Machine-learning estimates, not calculations

| Formula | Method | Interfacial work of separation [J/m²] |
|---|---|---|
| PrCd(100)/W₂C(010) interface | ML-r2SCAN+rVV10 | 3.74 |